Learned estimates of DFT results for possibly hypothetical materials:

At the ML-r2SCAN with HSE06 band edges level, C on the O site in calcium yttrium zirconium oxide CaY2ZrO6 in R3, No. 146 (at the chemical potential limit most favorable to the defect) (remark: further charges may be stable) shows a formation energy E_f of the defect with charge +2 for a Fermi level at the top of the valence band of -2.12 eV.
According to ML-r2SCAN, intermetallic Ag2AlZn7 in Cm, No. 8 has a lowest of the three principal unscreened plasma energies of 6.44 eV.
At the ML-r2SCAN level, intermetallic FeZrIrPt in I-4m2, No. 119 shows a ρ_0λ product of 12.2 ×10⁻¹⁶ Ω m².
At the ML-r2SCAN level, intermetallic Ba2Ag2Mn in C2/m, No. 12 shows an elastic constant C44 of 14.6 GPa.
At the ML-r2SCAN level, intermetallic La2Ni3AlSn4 in P-4m2, No. 115 shows a N(E_F) of 0.414 per eV per atom.
At the ML-r2SCAN level, the chromium gallium gold fluoride Cr4Ga4Au3F3 in C2/m, No. 12 shows a lowest of the three principal unscreened plasma energies of 1.36 eV.
According to ML-r2SCAN shifted to the HSE06 gap, the barium silver hydride Ba3AgH7 in Cmcm, No. 63 has an estimated onset–gap separation (E_onset − E_gap) of 0.293 eV.
At the ML-r2SCAN level, intermetallic Y2InSn5 in Pbam, No. 55 shows a Fermi-level DOS including spin-orbit effects of 0.475 per eV per atom.
According to ML-r2SCAN, the calcium hafnium arsenide Ca2Hf3As4 in Ibam, No. 72 has a mean imaginary dielectric constant ε₂ due to interband transitions at wavelengths of 800 to 2500 nm of 15.9.
According to ML-r2SCAN, the lanthanum tin selenide La3Sn2Se in P-3m1, No. 164 has an optical reflectivity R at 550 nm of 38.0 %.
According to ML-r2SCAN with spin–orbit coupling, Na3GeSbSe3O2 in I-43m has a r²SCAN energy gap with spin-orbit interaction of 2.17 eV.
According to ML-r2SCAN, intermetallic YZn2Al3 in P6/mmm, No. 191 has a lowest of the three principal unscreened plasma energies of 5.28 eV.